Approximate values from a learned model for real and hypothetical materials (not calculations):

zinc telluride (111)A covered by InGaP2(100) [zincblende (110)], fit 2
functional: ML-r2SCAN+rVV10 with HSE06 band edges
valence offset (film less substrate): -0.14 eV

copper gallium diselenide (110) covered by yttrium scandate (001)
functional: ML-r2SCAN+rVV10 with HSE06 band edges
valence offset (film less substrate): -2.18 eV

P41212 TeO2(110) on P63mc CdS(0001)A, fit 2
functional: ML-r2SCAN+rVV10 with HSE06 band edges
valence offset (film less substrate): -0.52 eV

cobalt aluminate (110) covered by indium phosphide (110)
functional: ML-r2SCAN+rVV10 with HSE06 band edges
valence offset (film less substrate): 1.43 eV

calcium hexafluoroplatinate (01-12) covered by indium monoselenide (0001) [P-6m2]
functional: ML-r2SCAN+rVV10 with HSE06 band edges
valence offset (film less substrate): 3.33 eV

R-3m Sr2NBr(0001) on R-3 SbI3(0001)
functional: ML-r2SCAN+rVV10 with HSE06 band edges
valence offset (film less substrate): 0.53 eV

Cd2GeAs4(100) covered by cubic cadmium sulfide (100)
functional: ML-r2SCAN+rVV10 with HSE06 band edges
valence offset (film less substrate): -1.43 eV

Fd-3m MgIn2S4(100) on P42/nmc ZrO2(001)
functional: ML-r2SCAN+rVV10 with HSE06 band edges
valence offset (film less substrate): 1.70 eV

I4/m XeIF7(001) on I4/mmm Ba2ZrO4(001), fit 2
functional: ML-r2SCAN+rVV10 with HSE06 band edges
valence offset (film less substrate): -3.01 eV

cadmium diarsenide (100) covered by SrCaGe(100)
functional: ML-r2SCAN+rVV10 with HSE06 band edges
valence offset (film less substrate): 0.54 eV

silver aluminum sulfide (101) covered by cesium fluoride (110)
functional: ML-r2SCAN+rVV10 with HSE06 band edges
valence offset (film less substrate): -1.87 eV

iridium triantimonide (110) covered by BaSiN2(010)
functional: ML-r2SCAN+rVV10 with HSE06 band edges
valence offset (film less substrate): -0.89 eV